Estimates, from a fitted model

Columns: ML-estimated refractive index n; ML-estimated atomic volume Ω [Å³]; ML-estimated formation energy [eV/atom]; ML-estimated highest zone-center phonon frequency [cm-1]
Li₃Al₂Ag₃F₁₂: 1.5 11.65 -2.85 680
Li₇N₂Cl: 2.1 12.07 -0.77 680
VCl₅: 2.1 26.2 -1.08 520
CuGa0.93In0.07Se2: 2.9 22.0 -0.58 260
Ba7TiZn3As2N6: 3.0 22.6 -0.90 650
PbC0.7Ge0.3O3: 2.1 13.72 -1.50 1500
Ti₃CrN₆: 3.7 10.34 -1.16 850
Br0.04Cl0.96LiO4: 1.5 12.45 -0.63 1200
Rb₂Ca₂Cr₃O₁₂: 1.8 16.59 -2.28 980
F9FePbSr2: 1.6 14.69 -3.29 520
K₃Ni₃In₂F₁₂: 1.5 14.79 -2.52 540
CuH₄Br₂O₂: 1.8 13.76 -0.86 3000
K2Mn2Se3O12: 1.7 14.80 -1.44 910
NiMoF₆: 1.6 12.93 -2.51 620
RbAsCO: 1.9 24.1 -0.76 2000
Cs3FeF6: 1.5 20.9 -2.89 480
trigonal In₆SnTe₁₀ (P3₂21): 3.1 35.2 -0.40 190
NaMgS₂C₃O₇: 1.6 14.74 -1.56 1600
K3Tb2Ta5W3O26: 2.1 13.22 -2.90 970
F₃LiSr: 1.5 11.68 -3.83 400
Tl₂Sn₀.₇Ge₀.₃Cl₆: 1.9 27.6 -1.18 350
monoclinic TeH₄Ti₅N₂O₇ (P2₁/c): 2.5 11.87 -2.09 1900
cubic Rb₂NaSbCl₆ (Fm-3m): 1.7 30.3 -1.69 280
Sr₃Co(SeO₃)₄: 1.8 15.47 -1.88 840